formula; symmetry; method; valence-band spin-splitting constant [eV Å]
NaNd₂TaO₆; P2₁/c; ML-r²SCAN + spin-orbit coupling; 0.0000
SrLu₂SnSe₂O₅; P2₁; ML-r²SCAN + spin-orbit coupling; 0.1324